Predictions of a model fitted to DFT for real and hypothetical materials.

formula	space group	theory	in-plane (ab) hole effective mass [m₀]
hexagonal RbMgI3 (rubidium magnesium iodide)	P63/mmc	ML-r2SCAN+rVV10	0.96
hexagonal Ho3CuSiSe7	P63	ML-r2SCAN meta-GGA	0.67
tetragonal PrCoBi2O4F3	P4/mmm	ML-r2SCAN meta-GGA	2.89
rhombohedral MnAl8InCu2O16	R3m	ML-r2SCAN meta-GGA	8.9